formula & symmetry & functional & hole DOS mass mdh [m₀] \\
\hline
NiTiB6N6F6 & P-3 & ML-r2SCAN+rVV10 & 3.82 \\